Properties predicted by machine learning for real and hypothetical materials:

When a Ga₀.₃₁₂₅In₀.₆₈₇₅As/AlSb₀.₂₅As₀.₇₅ heterostructure grown on In₀.₇₅Al₀.₂₅As(001) is calculated with ML-HSE06 with spin–orbit coupling (remark: this method failed a lab check), the conduction band offset of AlAs₀.₇₅Sb₀.₂₅ with respect to In₀.₆₈₇₅Ga₀.₃₁₂₅As is 0.85 eV. We ran ML-r2SCAN on TaRh₅Mg₄ (P4/mmm, No. 123) and found that its ω_p is 4.41 eV. When amorphous Sr57C43 oxide is calculated with ML-r2SCAN+rVV10 (remark: a learned potential made the glass), the formation energy per atom (E_form) is -2.88 eV/atom. We ran ML-r2SCAN+U on CaVO2 (R-3m) (remark: without LO-TO splitting) and found that its highest phonon wavenumber at q = 0 (without LO–TO splitting) is 502 cm⁻¹. When the (010) surface plane of NiAs₂O₆ (P-1, No. 2) is calculated with ML-r2SCAN, the ΔE_OH* (r2SCAN) is 1.88 eV. When Na6Ca3Zn2HgAs6 (P212121) is calculated with ML-HSE06 with spin-orbit coupling, the estimated bandgap is 0.87 eV. We ran an ML model of a dielectric-dependent hybrid with spin–orbit coupling on KTa0.25Nb0.75O3/SrHfO3 on BaGeO3(001) (remark: this method failed a lab check) and found that its conduction band offset of SrHfO₃ with respect to KTa₀.₂₅Nb₀.₇₅O₃ is 2.91 eV. When Mg₆Rh₂Ca (P-3m1, No. 164) is calculated with ML-r2SCAN, the bulk elastic modulus is 55 GPa. When P42/mnm RuO2(101) on I4/mcm TiSb2(112) is calculated with ML-r2SCAN+rVV10 (remark: this method failed a lab check), the work of separation per unit area is 2.41 J/m². When Zn₂P₂S₇ (C2, No. 5) is calculated with ML-r2SCAN, the G is 19.7 GPa. When O diffusion via vacancies in SnIr₃O₈ (R3m, No. 160) (path: the easiest) is calculated with ML-r2SCAN on a learned potential's paths, the barrier height for migration is 2.17 eV. When amorphous Sc53Si29La18 oxynitride with 38% N is calculated with an ML model of a learned potential, the mass density is 4.22 g/cc. We ran ML-r2SCAN on a-La₀.₅₇Si₀.₂₉Sr₀.₁₄O₁.₅₇₅ (remark: a learned potential made the glass) and found that its static relative permittivity ε_r is 17.6. When monolayer MoSe2 on Ti2CCl2 is calculated with ML-r2SCAN+rVV10 with HSE06 band edges (remark: this method failed a lab check), the electron Schottky barrier is 0.92 eV. When BaSr₂Cu₆Te₆ (R3, No. 146) is calculated with ML-r2SCAN, the isotopically pure average lattice thermal conductivity at 300 K (r2SCAN, BTE) is 0.46 W/m-K. When Sr₆Co(AsN₂)₂N₃ (P2₁2₁2, No. 18) is calculated with ML-r2SCAN (remark: without LO-TO splitting), the highest phonon wavenumber at q = 0 (without LO–TO splitting) is 813 cm⁻¹. When the (10-14) surface plane of CdPO₂ (R-3m, No. 166) is calculated with ML-RPBE, the N adsorption energy (RPBE) is 0.87 eV. We ran ML-r2SCAN on Ba₂YO₃F (P4/nmm, No. 129) and found that its enthalpy of formation is -3.47 eV/atom. When Mg₂Si₃Se₈ (Pmn2₁, No. 31) is calculated with ML-HSE06, the enthalpy of formation is -0.75 eV/atom. We ran ML-r2SCAN+rVV10 on single-layer WSSe (S side down)/NiSi₂ (110) and found that its unrelaxed W_sep is 0.36 J/m². We ran ML-HSE06 on CuZr₁₆Br₃₁ (R3m, No. 160) and found that its estimated bandgap is 0.96 eV. We ran ML-r2SCAN on BeGeN₂ (Pca2₁, No. 29) and found that its bulk elastic modulus is 207 GPa. When the (011) surface plane of TbOsB₄ (Pbam, No. 55) is calculated with ML-r2SCAN, the workfunction is 3.84 eV. We ran ML-r2SCAN on amorphous Si53Y47 oxide (remark: a learned potential made the glass) and found that its formation energy per atom (ΔE_f) is -3.34 eV/atom. We ran ML-r2SCAN+rVV10 on a film of HfO₂ (010) [Pbca] on LiC (011) (remark: this method failed a lab check) and found that its work of separation per unit area is 1.47 J/m². When Rb2InGaF6 (R-3) is calculated with ML-r2SCAN, the electron effective mass is 0.82 m₀. We ran ML-r2SCAN on Ag₂CdSiSeS₃ (P1, No. 1) (at 300 K) and found that its κ_lat without phonon-isotope scattering is 0.50 W/m-K. When BaTi(PO₄)₂ (P-3m1, No. 164) is calculated with ML-r2SCAN, the electron effective mass is 1.38 m₀. When Na6UMo4O18 (P-1) is calculated with ML-r2SCAN, the bulk elastic modulus is 33.9 GPa. When a GaAs/Al₀.₄₃₇₅In₀.₅₆₂₅P heterostructure grown on GaSb(001) is calculated with ML-HSE06 with spin–orbit coupling (remark: this method failed a lab check), the conduction band offset of In₀.₅₆₂₅Al₀.₄₃₇₅P with respect to GaAs is 0.61 eV. We ran ML-r2SCAN, without spin-orbit coupling, over all directions on NaGaTe₂ (I4/mcm, No. 140) and found that its electron effective mass is 0.248 m₀. When a Ti₂O (10-10)/BeTe (100) stack, lattice match 2 is calculated with ML-r2SCAN+rVV10 with HSE06 band edges (remark: this method failed a lab check), the electron Schottky barrier is 1.44 eV.